Neural-network predictions.

a-Ge21Se16Si26Te37 was studied in ML-r2SCAN+D3 (remark: a learned potential made the glass), where its energy of formation per atom equals -0.02 eV atom⁻¹.
Within ML-DFT (r2SCAN), amorphous Si83Y17 oxynitride with 40% N (remark: a learned potential made the glass) is found to have an energy of formation per atom of -2.23 eV atom⁻¹.
Within ML-DFT (r2SCAN), a-Mg0.52Si0.25La0.23O1.365 (remark: a learned potential made the glass) is found to have an energy of formation per atom of -3.14 eV atom⁻¹.
a-La0.47Si0.36Sr0.17O1.595 was studied in ML-DFT (r2SCAN) (remark: a learned potential made the glass), where its energy of formation per atom equals -3.41 eV atom⁻¹.
a-Al0.41Ta0.34Si0.25O1.965 was studied in ML-DFT (r2SCAN) (remark: a learned potential made the glass), where its energy of formation per atom equals -3.00 eV atom⁻¹.
Within ML-DFT (r2SCAN), a-SiYLaOxNy (Si:Y:La = 74:16:10, O:N = 71:29) (remark: a learned potential made the glass) is found to have an energy of formation per atom of -2.54 eV atom⁻¹.
amorphous Si37Al36Sc27 oxynitride with 20% N was studied in ML-DFT (r2SCAN) (remark: a learned potential made the glass), where its energy of formation per atom equals -2.78 eV atom⁻¹.
Within ML-r2SCAN+D3, amorphous As21Ga79 alloy (remark: a learned potential made the glass) is found to have an energy of formation per atom of -0.47 eV atom⁻¹.